ML estimates

When cubic Co$_{2}$MnGa(100) on a tetragonal CuInS$_{2}$(110) substrate is calculated with ML-r²SCAN+rVV10 with HSE06 band edges (remark: this method failed a lab check), the electron barrier height is 0.09 eV.